Machine-learning estimates, not calculations

* hexagonal Zr(0001)/cubic Si(111): surrogate r²SCAN+rVV10 (remark: this method failed a lab check: work of separation) work of separation (WoS) 3.59 J m-2
* cubic Ge(110)/antifluorite Mg2Si(111): surrogate r²SCAN+rVV10 work of separation (WoS) 1.06 J m-2
* orthorhombic ScAlN2(110) [wurtzite (10-10)]/PbFCl-type NdOCl(001): surrogate r²SCAN+rVV10 work of separation (WoS) 0.52 J m-2
* hexagonal Co(0001)/rhombohedral Zr3O(0001): surrogate r²SCAN+rVV10 work of separation (WoS) 4.72 J m-2
* cubic TiC(100)/orthorhombic GeSe(001): surrogate r²SCAN+rVV10 (remark: this method failed a lab check: work of separation) work of separation (WoS) 0.71 J m-2
* Pa-3 PdAs2(100) on Fm-3m TbTe(100): surrogate r²SCAN+rVV10 work of separation (WoS) 1.46 J m-2
* Pnma PdGe(111) on I41/a BaAu2O4(110): surrogate r²SCAN+rVV10 (remark: this method failed a lab check: work of separation) work of separation (WoS) 1.96 J m-2
* P42/mnm RuO2(101) on Pbcn W2C(010): surrogate r²SCAN+rVV10 work of separation (WoS) 4.03 J m-2
* tetragonal GeO2(110)/antifluorite Mg2Si(110): surrogate r²SCAN+rVV10 work of separation (WoS) 2.07 J m-2
* tetragonal NbP(001)/cubic CsBr(100): surrogate r²SCAN+rVV10 (remark: this method failed a lab check: work of separation) work of separation (WoS) 0.72 J m-2
* orthorhombic RuB2(001)/1T'-MoTe2(001): surrogate r²SCAN+rVV10 work of separation (WoS) 1.55 J m-2
* tetragonal BaWO4(112)/tetragonal SrMoO4(112): surrogate r²SCAN+rVV10 work of separation (WoS) 1.3 J m-2
* orthorhombic CaAg(001)/cubic Yb(110): surrogate r²SCAN+rVV10 work of separation (WoS) 1.41 J m-2
* trigonal Ta2C(0001)/M'-GdTaO4(010): surrogate r²SCAN+rVV10 (remark: this method failed a lab check: work of separation) work of separation (WoS) 1.83 J m-2
* tetragonal Ta2Si(211)/cubic CsH(100): surrogate r²SCAN+rVV10 (remark: this method failed a lab check: work of separation) work of separation (WoS) 0.95 J m-2
* orthorhombic ZrSi(001)/rhombohedral B13C2(0001): surrogate r²SCAN+rVV10 work of separation (WoS) 3.19 J m-2
* Pnma Co2Si(001) on I4/mmm WSi2(001): surrogate r²SCAN+rVV10 work of separation (WoS) 4.02 J m-2
* P6/mmm LaCu2(0001) on Im-3m Ta(100): surrogate r²SCAN+rVV10 work of separation (WoS) 3.88 J m-2
* I4/mcm Ta2Si(101) on Fm-3m Co(111): surrogate r²SCAN+rVV10 work of separation (WoS) 4.12 J m-2
* tetragonal Ba2PbO4(110)/cubic ScN(100): surrogate r²SCAN+rVV10 work of separation (WoS) 1.39 J m-2
* α-Pt2Si(100)/monoclinic ZnAs2(010): surrogate r²SCAN+rVV10 (remark: this method failed a lab check: work of separation) work of separation (WoS) 0.98 J m-2
* orthorhombic LaYO3(100)/tetragonal PbTiO3(100): surrogate r²SCAN+rVV10 work of separation (WoS) 1.89 J m-2
* orthorhombic IrGe(011)/cubic NaCl(100): surrogate r²SCAN+rVV10 (remark: this method failed a lab check: work of separation) work of separation (WoS) 0.38 J m-2
* CoAl(110) on an AlN(10−10) (wurtzite structure) substrate: surrogate r²SCAN+rVV10 (remark: this method failed its lab check) interfacial cleavage energy 2.32 J m-2
* Zn(0001) on a Ca-terminated CaTiO3(010) (orthorhombic perovskite structure) substrate: surrogate r²SCAN+rVV10 (remark: this method failed a lab check: a work of adhesion's change between two substrates) interfacial cleavage energy 0.75 J m-2
* P4/mmm NbIr(110) on Fm-3m TaN(100): surrogate r²SCAN+rVV10 work of separation (WoS) 3.67 J m-2
* cubic LaTe(100)/orthorhombic BaCl2(100): surrogate r²SCAN+rVV10 (remark: this method failed a lab check: work of separation) work of separation (WoS) 0.8 J m-2
* Cu(111) on a C(110) (diamond structure) substrate: surrogate r²SCAN+rVV10 (remark: this method failed its lab check) interfacial cleavage energy 3.19 J m-2
* cubic LaN(100)/cubic LiBr(100): surrogate r²SCAN+rVV10 work of separation (WoS) 0.68 J m-2
* orthorhombic Cr3C2(101)/body-centered tetragonal In(101): surrogate r²SCAN+rVV10 work of separation (WoS) 2.21 J m-2
* cubic Ca(110)/hexagonal Sc5Si3(10-10): surrogate r²SCAN+rVV10 work of separation (WoS) 1.61 J m-2
* WC-type MoP(10-10)/hexagonal WN(10-10): surrogate r²SCAN+rVV10 work of separation (WoS) 1 J m-2